At the ML-r2SCAN level, ZrAgKTe3 (#63) shows a G of 15.1 GPa.
At the ML-r2SCAN+rVV10 level, Mg4Ba6Ge5As10 (#31) shows a G of 27.8 GPa.
According to ML-r2SCAN, Y4C2F (#74) has a G of 52 GPa.
According to ML-r2SCAN, TaHgBa2O6 (#225) has a G of 48.2 GPa.
At the ML-r2SCAN+rVV10 level, Ga3Cs2FrI4Br8 (#166) shows a G of 4.63 GPa.
According to ML-r2SCAN, ThPt (Pnma) has a G of 27.0 GPa.
According to ML-r2SCAN, Ga4Al6K5F30 (#113) has a G of 28.5 GPa.
At the ML-r2SCAN level, GaMn2TmSi (#107) shows a G of 63 GPa.
At the ML-r2SCAN level, PtFe5B2 (#14) shows a G of 86 GPa.
According to ML-r2SCAN+rVV10, Y3Ca5Te8 (#166) has a G of 30.6 GPa.
At the ML-r2SCAN level, PbCuTb (#186) shows a G of 51 GPa.
According to ML-r2SCAN+rVV10, HgGeSe3 (C2221) has a G of 14.6 GPa.